Machine-learning estimates, not calculations

Compound, Space group, System, Method, Remark, Result
monoclinic HfO2, -, nearest-neighbour pair of interstitial C and Ta occupying one Hf site, ML-predicted HSE06, shallow levels aren't counted, thermodynamic charge transition level (-1/-2) from the valence band 4.91 eV
tetragonal SrTiO3, I4/mcm, Mo at a Sr site paired with Zn at a Sr site, surrogate HSE06, shallow levels aren't counted, transition level above valence band (+3/+2) 1.68 eV
rhombohedral LaAlO3, R-3c, one Nb atom in place of a host La atom immediately neighbouring the Fe-on-Al substitution, ML-predicted HSE06, shallow levels aren't counted, E(+1/0) − E_VBM 3.31 eV
wurtzite AlN, P63mc, As on N's site next to Zn on Al's site, surrogate HSE06, shallow levels aren't counted, location of ε(+3/+2) above the valence band edge 0.55 eV
α-Al2O3, -, extra F atom between lattice sites directly beside the Ti-on-Al substitution, ML-predicted HSE06, shallow levels aren't counted, location of ε(-1/-2) above the valence band edge 6.65 eV
zinc-blende ZnSe, F-43m, nearest-neighbour configuration of a vacancy left by a missing Se atom and one Nb atom in place of a host Zn atom, estimated HSE06, shallow levels aren't counted, ε(+3/+1) − E_V 0.83 eV
"zircon, ZrSiO4", -, Mg_Zr substitution paired with an Y atom occupying a Si site, ML-estimated HSE06, shallow levels aren't counted, location of ε(0/-1) above the valence band edge 1.21 eV
wurtzite GaN, -, Be_i defect next to one Ge atom in place of a host Ga atom, ML-predicted HSE06, shallow levels aren't counted, transition level above valence band (+3/+1) 2.68 eV
wurtzite ZnO, -, V_Zn-F_i pair, ML-estimated HSE06, shallow levels aren't counted, -2/-3 thermodynamic level (from VBM) 2.31 eV
bixbyite In2O3, -, one Cu atom in an interstitial position as a nearest neighbour of the Ga_O substitutional defect, ML-predicted HSE06, shallow levels aren't counted, thermodynamic +2/+1 level above the valence band 1.68 eV
HfZrO4, Pc, "V_Zr defect in the first coordination shell of Li on the Zr sublattice, an ordered alloy", ML-predicted HSE06, shallow levels aren't counted, thermodynamic charge transition level (0/-1) from the valence band 1.07 eV
bixbyite Sc2O3, -, Sr on Sc's site next to interstitial Mn, estimated HSE06, shallow levels aren't counted, (0/-1) level measured from the valence band maximum 4.14 eV